Surrogate-model predictions

TiGe2(111) (Fddd)/SrCaSn(100) (Pnma) / surrogate r2SCAN+rVV10 (remark: this method failed a lab check: work of separation) / separation work: 1.19 J/m2
F-43m ErAuSn(110) on F-43m GaN(110) / surrogate r2SCAN+rVV10 / separation work: 2.23 J/m2
P6/mmm YB2(10-11) on Pm-3m ErMg(110) / surrogate r2SCAN+rVV10 / separation work: 2.32 J/m2
PdCoO2(0001) (R-3m)/Ni3Si(100) (Pm-3m) / surrogate r2SCAN+rVV10 / separation work: 5.35 J/m2
R-3m AgScO2(01-12) on P63/mmc Li3As(10-10) / surrogate r2SCAN+rVV10 / separation work: 0.71 J/m2
AgInTe2(110) (I-42d)/TbNiSb(110) (F-43m) / surrogate r2SCAN+rVV10 / separation work: 1.37 J/m2
BaAl2O4(0001) (P6322)/La2Si2O7(001) (P21/c) / surrogate r2SCAN+rVV10 / separation work: 2.1 J/m2
WSi2(101) (I4/mmm)/WC(10-10) (P-6m2) / surrogate r2SCAN+rVV10 / separation work: 3.77 J/m2
ZrRh3(111) (Pm-3m)/NiPS3(001) (C2/m) / surrogate r2SCAN+rVV10 (remark: this method failed a lab check: work of separation) / separation work: 1.82 J/m2
IrGe4(10-10) (P3121)/Li(110) (Im-3m) / surrogate r2SCAN+rVV10 / separation work: 2.08 J/m2
Pd4S(110) (P-421c)/Cu3VS4(110) (P-43m) / surrogate r2SCAN+rVV10 (remark: this method failed a lab check: work of separation) / separation work: 1.93 J/m2
YGe3(001) (Cmcm)/NiMnSb(111) (F-43m) / surrogate r2SCAN+rVV10 / separation work: 2.65 J/m2
P6/mmm TiB2(0001) on Pnnm FeAs2(001) / surrogate r2SCAN+rVV10 (remark: this method failed a lab check: work of separation) / separation work: 4.7 J/m2
R-3c Ni3C(10-14) on I4/mmm TiGa3(001) / surrogate r2SCAN+rVV10 / separation work: 3.85 J/m2
Pm-3m TbZn(100) on I4/mcm Ta5Si3(110) / surrogate r2SCAN+rVV10 / separation work: 3.62 J/m2
HoTl(110) (Pm-3m)/ZrGe2(001) (Cmcm) / surrogate r2SCAN+rVV10 / separation work: 2.13 J/m2
RuSb2(101) (Pnnm)/RuSi(110) (P213) / surrogate r2SCAN+rVV10 / separation work: 2.73 J/m2
PdHg(101) (P4/mmm)/Ca(111) (Fm-3m) / surrogate r2SCAN+rVV10 / separation work: 2.11 J/m2
Fm-3m Co(111) on I41/amd Mo2N(100) / surrogate r2SCAN+rVV10 / separation work: 3.78 J/m2
Hf(0001) in contact with Ti-ended Ti3AlC2(0001) / surrogate r2SCAN+rVV10 (remark: this method has passed no lab check, and failed one on pairs that react) / ideal work of separation (W_sep): 4.07 J/m2
NbIr3(100) (Pm-3m)/Zr5Te4(110) (I4/m) / surrogate r2SCAN+rVV10 / separation work: 2.76 J/m2
CaO2(001) (I4/mmm)/TeO2(101) (P41212) / surrogate r2SCAN+rVV10 / separation work: 0.67 J/m2
TlI(001) (Cmcm)/ZrGeO4(112) (I41/a) / surrogate r2SCAN+rVV10 / separation work: 0.63 J/m2
CoPt(100) (P4/mmm)/LaRh2(100) (Fd-3m) / surrogate r2SCAN+rVV10 / separation work: 3.73 J/m2
ZrGe(110) (Pnma)/CaHBr(001) (P4/nmm) / surrogate r2SCAN+rVV10 (remark: this method failed a lab check: work of separation) / separation work: 0.3 J/m2
MoTe2(001) (P21/m)/AgGaTe2(101) (I-42d) / surrogate r2SCAN+rVV10 (remark: this method failed a lab check: work of separation) / separation work: 0.24 J/m2
Ni(111) on RuSi(110) (caesium chloride structure) / surrogate r2SCAN+rVV10 (remark: this method has passed no lab check, and failed one on pairs that react) / ideal work of separation (W_sep): 3.99 J/m2
Bi2Te3(0001) (R-3m)/C(111) (Fd-3m) / surrogate r2SCAN+rVV10 / separation work: 1.17 J/m2
FePd(001) (P4/mmm)/ZnAl2Te4(100) (I-4) / surrogate r2SCAN+rVV10 (remark: this method failed a lab check: work of separation) / separation work: 1.61 J/m2
Immm V3B4(112) on Pm-3m SrZrO3(100) / surrogate r2SCAN+rVV10 (remark: this method failed a lab check: work of separation) / separation work: 1.39 J/m2
PdAs2(110) (Pa-3)/CuI(110) (F-43m) / surrogate r2SCAN+rVV10 (remark: this method failed a lab check: work of separation) / separation work: 0.93 J/m2
MoP(0001) (P-6m2)/YB6(111) (Pm-3m) / surrogate r2SCAN+rVV10 / separation work: 3.87 J/m2